Machine-learning estimates, not calculations

crystal & theory & work of separation per unit area [J m⁻²] \\
\hline
VRh$_3$(100) (Pm$\bar{3}$m)/Hf$_5$Te$_4$(110) (I4/m) & estimated r2SCAN+rVV10 & 2.61 \\